ordered SrHf<sub>0.75</sub>Ti<sub>0.25</sub>O<sub>3</sub> (space group P-1, no. 2) / ML-r2SCAN meta-GGA / mean lattice thermal conductivity with one isotope of each element at 300 K by the Boltzmann equation in r2SCAN: 2.74 W/(m K)
In<sub>2</sub>Bi<sub>2</sub>Au<sub>2</sub>O<sub>5</sub> (space group P1, no. 1), T = 300 K / ML-r2SCAN meta-GGA / isotopically pure lattice thermal conductivity: 2.46 W/(m K)
Ta2O5 (space group C2/m), temperature: 300 / ML-r2SCAN meta-GGA / mean lattice thermal conductivity with one isotope of each element at 300 K by the Boltzmann equation in r2SCAN: 10.7 W/(m K)
ReSi<sub>2</sub>O<sub>6</sub> (space group P-31m, no. 162), temperature: 300 / ML-r2SCAN meta-GGA / mean lattice thermal conductivity with one isotope of each element at 300 K by the Boltzmann equation in r2SCAN: 57 W/(m K)